{"compound": "Mg6In3Cu12Sn14", "space_group": "I-4m2", "method": "ML-r2SCAN", "reflectance (633 nm) [%]": 67}
{"compound": "Zr6Ni7Pt16", "space_group": "Fm-3m", "method": "ML-r2SCAN", "reflectance (633 nm) [%]": 60}
{"compound": "PdGaAs", "space_group": "Fdd2", "method": "ML-r2SCAN", "reflectance (633 nm) [%]": 54}
{"compound": "Sr2AgTe3", "space_group": "Cmcm", "method": "ML-r2SCAN+rVV10", "reflectance (633 nm) [%]": 10}
{"compound": "Hf6Bi2Te3As5O4", "space_group": "I-42m", "method": "ML-r2SCAN", "reflectance (633 nm) [%]": 40}
{"compound": "Fe6Mn2N", "space_group": "I4/mmm", "method": "ML-r2SCAN", "reflectance (633 nm) [%]": 55}
{"compound": "AgCoCuZn", "space_group": "F-43m", "method": "ML-r2SCAN", "reflectance (633 nm) [%]": 70}
{"compound": "TbRe2SiRu", "space_group": "Cmcm", "method": "ML-r2SCAN", "reflectance (633 nm) [%]": 55}
{"compound": "La2Fe4SnAs3", "space_group": "P-4m2", "method": "ML-r2SCAN", "reflectance (633 nm) [%]": 49}
{"compound": "Sr5Bi2Sb2As", "space_group": "P1", "method": "ML-r2SCAN+rVV10", "reflectance (633 nm) [%]": 34}
{"compound": "La3Pd2Au4", "space_group": "C2/m", "method": "ML-r2SCAN", "reflectance (633 nm) [%]": 44}
{"compound": "ZnB4Sb3", "space_group": "P1", "method": "ML-r2SCAN+rVV10", "reflectance (633 nm) [%]": 41}
{"compound": "Mg3Zn9GaAg3", "space_group": "P3", "method": "ML-r2SCAN", "reflectance (633 nm) [%]": 78}
{"compound": "Ca4Ag4Sn4Ir", "space_group": "Immm", "method": "ML-r2SCAN", "reflectance (633 nm) [%]": 49}
{"compound": "ScSb", "space_group": "P63/mmc", "method": "ML-r2SCAN+rVV10", "reflectance (633 nm) [%]": 43}
{"compound": "IrCuSb2", "space_group": "P-3m1", "method": "ML-r2SCAN", "reflectance (633 nm) [%]": 61}
{"compound": "Mg2ZrZn6", "space_group": "P6/mmm", "method": "ML-r2SCAN", "reflectance (633 nm) [%]": 67}
{"compound": "Fe9Ga7", "space_group": "I4/m", "method": "ML-r2SCAN", "reflectance (633 nm) [%]": 55}
{"compound": "Ta7TiSi7BRh8", "space_group": "P-3m1", "method": "ML-r2SCAN", "reflectance (633 nm) [%]": 54}
{"compound": "BaCa2Bi4", "space_group": "Immm", "method": "ML-r2SCAN", "reflectance (633 nm) [%]": 45}
{"compound": "MgPd4Sn", "space_group": "Cmmm", "method": "ML-r2SCAN", "reflectance (633 nm) [%]": 63}
{"compound": "RhIn6Ge2", "space_group": "C2/m", "method": "ML-r2SCAN", "reflectance (633 nm) [%]": 71}
{"compound": "Y4Si7", "space_group": "C2/m", "method": "ML-r2SCAN", "reflectance (633 nm) [%]": 59}
{"compound": "GdDyO2", "space_group": "R-3m", "method": "ML-r2SCAN", "reflectance (633 nm) [%]": 59}
{"compound": "Pr5GePd2S6", "space_group": "C2/m", "method": "ML-r2SCAN+rVV10", "reflectance (633 nm) [%]": 30}
{"compound": "Sr5CaAu6", "space_group": "Immm", "method": "ML-r2SCAN", "reflectance (633 nm) [%]": 55}
{"compound": "Ca2MgAg", "space_group": "P-3m1", "method": "ML-r2SCAN", "reflectance (633 nm) [%]": 73}
{"compound": "TiMo4", "space_group": "R-3m", "method": "ML-r2SCAN", "reflectance (633 nm) [%]": 62}
{"compound": "PtAu2Sn4", "space_group": "P-1", "method": "ML-r2SCAN", "reflectance (633 nm) [%]": 68}
{"compound": "TiNbSb", "space_group": "Pnma", "method": "ML-r2SCAN", "reflectance (633 nm) [%]": 55}
{"compound": "Sc8RuZn2", "space_group": "C2/m", "method": "ML-r2SCAN", "reflectance (633 nm) [%]": 53}
{"compound": "Ca2Ir4Ga3Si", "space_group": "P-4m2", "method": "ML-r2SCAN", "reflectance (633 nm) [%]": 58}